Cs2IF7 [C2/c], interstitial F
functional: ML-r2SCAN with HSE06 band edges
remark: further charges may be stable
transition level above valence band (0/-1): 2.08 eV

SnBeCu₂Te₃S [Cm], Be vacancy
functional: ML-r2SCAN+rVV10 with HSE06 band edges
remark: further charges may be stable
transition level above valence band (0/-1): 0.04 eV

Al₂InP₃ [Cc], Al-site Mg
functional: ML-HSE06
remark: further charges may be stable
transition level above valence band (0/-1): 0.06 eV

MoWS₄ [P6̄m2], H at an interstitial site
functional: ML-DD-RSH-CAM
remark: further charges may be stable
transition level above valence band (0/-1): 1.27 eV

NdTlS₂ [R3̄m], S on the Tl site
functional: ML-r2SCAN+rVV10 with HSE06 band edges
remark: further charges may be stable; 4f levels left out
transition level above valence band (0/-1): 0.01 eV

Sb₄O₁₀SeH₂ [Pca2₁], O-site Br
functional: ML-r2SCAN with HSE06 band edges
remark: further charges may be stable
transition level above valence band (0/-1): 2.24 eV

Be₂PO₃N [Pnma], Be-site Li
functional: ML-r2SCAN with HSE06 band edges
remark: further charges may be stable
transition level above valence band (0/-1): 1.68 eV

orthorhombic yttrium cobaltite, Y-site Mg
functional: ML-HSE06
remark: further charges may be stable
transition level above valence band (0/-1): 0.69 eV

In2O3 [Ia-3], Mg on In's site
functional: ML-PBE0
remark: further charges may be stable
transition level above valence band (0/-1): 1.16 eV

MgCa₂B₁₂O₂₁ [Pm], Mg-site Li
functional: ML-DD-RSH-CAM
remark: further charges may be stable
transition level above valence band (0/-1): 2.77 eV

Ba3Al2S6 [C2/c], Al on Ba's site
functional: ML-HSE06
remark: further charges may be stable
transition level above valence band (0/-1): 2.64 eV

AlHg₂AgSe₄ [I4̄], Ag vacancy
functional: ML-HSE06
remark: further charges may be stable
transition level above valence band (0/-1): 0.04 eV

Ag₂Cr₂Al₄Hf₃S₁₆ [Cc], Cr-site P
functional: ML-HSE06
remark: further charges may be stable
transition level above valence band (0/-1): 1.67 eV

SrGaTaO5 [C2/c], Li on Sr's site
functional: ML-r2SCAN with HSE06 band edges
remark: further charges may be stable
transition level above valence band (0/-1): 1.23 eV

copper zinc germanium sulfide [Pmn2₁], S-site In
functional: ML-HSE06
remark: further charges may be stable
transition level above valence band (0/-1): 1.32 eV

ScAgCaS₃ [P2₁/m], Sc-site Fe
functional: ML-HSE06
remark: further charges may be stable
transition level above valence band (0/-1): 0.20 eV